ML estimates for known or invented materials (not calculations):

AlCo₄B₄ (space group P4₂/n) was studied in ML-r²SCAN, where its compressional wave velocity equals 7.99 km s⁻¹.